Estimates, from a fitted model

For each compound: ML-estimated highest optical phonon frequency [cm⁻¹]; ML-estimated modulus of compression [GPa]; ML-estimated volume per atom [Å³]; ML-estimated formation enthalpy [eV/atom]
P0.04As0.96 | 340, 35, 22.7, 0.01
LaZnGe2 | 220, 79, 21.2, -0.62
Y3Al5S12 | 480, 73, 20.5, -1.75
TmP0.92N0.08 | 320, 100, 21.4, -1.68
CdBiO3 | 560, 120, 14.28, -1.19
Na2AuIr2 | 290, 110, 18.12, -0.08
Sr2Fe0.4Ni0.6TeO6 (space group C2/m, No. 12) | 760, 140, 12.45, -2.28
FeGe0.76Sn0.24F6 | 660, 23, 13.05, -2.58
In0.25Ga0.75As | 260, 69, 23.8, -0.37
NiH2 | 1200, 140, 5.85, 0.01
ErVSe4 (space group I41/a, No. 88) | 310, 59, 23.5, -1.18
Al2MnCoO6 | 730, 200, 9.34, -2.55
CaSi2N | 730, 90, 16.69, -0.64
CuSeBN | 1600, 61, 15.53, -0.27
Ba2Fe0.74Ni0.25Te0.873Se0.027O6 | 750, 130, 13.70, -2.32
Se0.95S0.05 | 350, 15, 27.6, 0.03
NbCoTe4 | 260, 42, 24.7, -0.37
Cs6Ti3Ru2Br24 | 290, 11, 34.3, -1.47
RbPb2Cl5 | 220, 19, 28.5, -1.50
Gd3Ta3Zn2In4O20 | 790, 170, 12.54, -2.78
NiTiBr2 | 300, 35, 20.7, -1.02
YAuN2 (space group P-1, No. 2) | 780, 130, 14.70, -0.74
ScFe3O6 | 700, 200, 10.66, -2.25
CdSn0.8Pt0.2O3 | 720, 180, 12.18, -1.58
EuV4Co3AsO17 | 980, 100, 12.69, -2.18
NiSb2N4 (space group P42/mbc) | 890, 68, 14.95, 0.26
Y3Te16Pt4 | 190, 43, 28.2, -0.66
Eu0.49Ba0.51O | 250, 90, 18.77, -3.05
Tl2PtSe2 | 200, 37, 25.2, -0.34
Cs2PtBr5.94Cl0.06 | 240, 12, 33.6, -1.22
MgPd2O5 | 660, 150, 11.01, -1.12
Pr4N2O2Se | 610, 90, 19.62, -2.57